Estimated by a model fitted to DFT

Formula & Functional & Remark & Result \\
\hline
P-3m1 Ta2C(0001) on R-3c LaCuO3(11-20) & ML-estimated r2SCAN+rVV10 & - & separation work 5.7 J/m^2 \\
HoHg(111) (Pm-3m) grown on Na(110) (Im-3m) & ML-estimated r2SCAN+rVV10 & - & separation work 1.1 J/m^2 \\
CoGa(111) (Pm-3m) grown on BaNb$_{4}$O$_{6}$(001) (P4/mmm) & ML-estimated r2SCAN+rVV10 & - & separation work 2 J/m^2 \\
Ni$_{3}$Ge(100) (Pm-3m) grown on Cu$_{2}$HgGeS$_{4}$(001) (I-42m) & ML-estimated r2SCAN+rVV10 & this method failed a lab check: work of separation & separation work 2.8 J/m^2 \\
Ni(111) in contact with B-ended MgB$_{2}$(0001) & ML-estimated r2SCAN+rVV10 & this method has passed no lab check, and failed one on pairs that react & ideal work of separation (W$_{sep}$) 5.1 J/m^2 \\
TaS$_{2}$(0001) (P6$_{3}$/mmc) grown on LiPd(0001) (P-6m2) & ML-estimated r2SCAN+rVV10 & - & separation work 2.8 J/m^2 \\
Ag(110) (Fm-3m) grown on RuSi(110) (P2$_{1}$3) & ML-estimated r2SCAN+rVV10 & this method failed a lab check: work of separation & separation work 2.2 J/m^2 \\
Fm-3m Rh(100) on Fm-3m Ir2P(111) & ML-estimated r2SCAN+rVV10 & - & separation work 4.2 J/m^2 \\
TaB$_{2}$(0001) (P6/mmm) grown on TiAl$_{3}$(001) (I4/mmm) & ML-estimated r2SCAN+rVV10 & - & separation work 5.1 J/m^2 \\
Ir(111) (Fm-3m) grown on Be(0001) (P6$_{3}$/mmc) & ML-estimated r2SCAN+rVV10 & - & separation work 5.2 J/m^2 \\
Pt(111) (Fm-3m) grown on V$_{6}$Si$_{5}$(110) (Ibam) & ML-estimated r2SCAN+rVV10 & - & separation work 4.8 J/m^2 \\
I41md NbP(001) on P4/mmm TiAlN2(110) [rock salt (100)] & ML-estimated r2SCAN+rVV10 & - & separation work 2.6 J/m^2 \\
Nb(100) (Im-3m) grown on As$_{2}$O$_{5}$(100) (P2$_{1}$2$_{1}$2$_{1}$) & ML-estimated r2SCAN+rVV10 & this method failed a lab check: work of separation & separation work 4 J/m^2 \\
Zn(0001) (P6$_{3}$/mmc) grown on Cu$_{3}$Au(110) (Pm-3m) & ML-estimated r2SCAN+rVV10 & - & separation work 2.5 J/m^2 \\
GdScO$_{3}$(100) (Pnma) grown on AgScO$_{2}$(0001) (R-3m) & ML-estimated r2SCAN+rVV10 & - & separation work 1 J/m^2 \\
Mg$_{2}$NF(101) (I4$_{1}$/amd) grown on LaNbO$_{4}$(010) (C2/c) & ML-estimated r2SCAN+rVV10 & - & separation work 0.9 J/m^2 \\
SiGe(110) (F-43m) grown on CaSe(100) (Fm-3m) & ML-estimated r2SCAN+rVV10 & - & separation work 0.5 J/m^2 \\
Ti$_{2}$GaC(0001) (P6$_{3}$/mmc) grown on GaN(10-10) (P6$_{3}$mc) & ML-estimated r2SCAN+rVV10 & this method failed a lab check: work of separation & separation work 4 J/m^2 \\
I4/mmm MoSi2(110) on P-3m1 Ti2O(0001) & ML-estimated r2SCAN+rVV10 & - & separation work 4.7 J/m^2 \\
RuAl(110) (Pm-3m) grown on Au(111) (Fm-3m) & ML-estimated r2SCAN+rVV10 & - & separation work 3 J/m^2 \\
Pmn21 WTe2(001) on Pnma Co2Si(100) & ML-estimated r2SCAN+rVV10 & - & separation work 1.7 J/m^2 \\
BaMoO$_{3}$(111) (Pm-3m) grown on Pd(110) (Fm-3m) & ML-estimated r2SCAN+rVV10 & - & separation work 3.7 J/m^2 \\
Cu$_{2}$SnTe$_{3}$(010) (Imm2) grown on ZrSe$_{3}$(001) (P2$_{1}$/m) & ML-estimated r2SCAN+rVV10 & this method failed a lab check: work of separation & separation work 0.2 J/m^2 \\
Cu(111) (Fm-3m) grown on SrZn$_{2}$As$_{2}$(0001) (P-3m1) & ML-estimated r2SCAN+rVV10 & this method failed a lab check: work of separation & separation work 1.6 J/m^2 \\
K(110) on NbN(001) (rock salt structure) & ML-estimated r2SCAN+rVV10 & this method has passed no lab check, and failed one on pairs that react & ideal work of separation (W$_{sep}$) 0.7 J/m^2 \\
Pnma Co2Si(100) on P42/nmc HfO2(001) & ML-estimated r2SCAN+rVV10 & this method failed a lab check: work of separation & separation work 2 J/m^2 \\
LiPd(0001) (P-6m2) grown on Ti$_{3}$Al(10-10) (P6$_{3}$/mmc) & ML-estimated r2SCAN+rVV10 & - & separation work 4.5 J/m^2 \\
Ti$_{5}$Te$_{4}$(110) (I4/m) grown on SrO(100) (Fm-3m) & ML-estimated r2SCAN+rVV10 & this method failed a lab check: work of separation & separation work 0.7 J/m^2 \\
Pm(0001) (P6$_{3}$/mmc) grown on V$_{3}$Si(100) (Pm-3n) & ML-estimated r2SCAN+rVV10 & - & separation work 3.1 J/m^2 \\
InF$_{3}$(10-11) (R-3c) grown on PbSe(100) (Fm-3m) & ML-estimated r2SCAN+rVV10 & - & separation work 0.8 J/m^2 \\
MgS(100) (Fm-3m) grown on InP(100) (F-43m) & ML-estimated r2SCAN+rVV10 & - & separation work 0.5 J/m^2 \\
Li(111) (Im-3m) grown on NiB(110) (Cmcm) & ML-estimated r2SCAN+rVV10 & - & separation work 3 J/m^2 \\